Formula  Space group  Functional  Energy distance to the next-lowest conduction band with the same spin orientation [eV]
Er2Mn6ZnGeO15  P-1  ML-r²SCAN+U  0.15
chromium fluoride CrF2  P2_1/c, no. 14  ML-r²SCAN+U  0.12
Si12H14CoBr4O6  P-1  ML-r²SCAN+rVV10  0.38
ScMoF6  P212121  ML-r²SCAN+U  0.01
Sr2Cu2CoGaO7  Ima2  ML-r²SCAN+U  0.01
CrCaSiO5  C2/c, no. 15  ML-r²SCAN+U  0.37
copper magnesium vanadium oxide Cu2MgV2O8  C2/m, no. 12  ML-r2SCAN  0.02
rubidium sodium iridium chloride RbNaIrCl6  P312, no. 149  ML-r²SCAN+rVV10  2.56
barium osmium oxide Ba11Os4O24  I4_1/a, no. 88  ML-r2SCAN  0.01
niobium chromium copper fluoride Nb4Cr3CuF24  C2/m, no. 12  ML-r²SCAN+rVV10  0.04
thallium cadmium nickel fluoride Tl2CdNiF6  Fm-3m, no. 225  ML-r²SCAN+U  0.40
HfNiTeO6  P-31c, no. 163  ML-r²SCAN+U  0.31
HgZnNi2F8  Cmmm  ML-r²SCAN+U  1.37
barium cerium cobalt oxide BaCe2CoO5  Pnma, no. 62  ML-r²SCAN+U  0.01
Fe2Cu2Si4O13  P2_1/m, no. 11  ML-r²SCAN+U  0.00
NaCa2PuF8  I4/mmm  ML-r²SCAN+U  0.04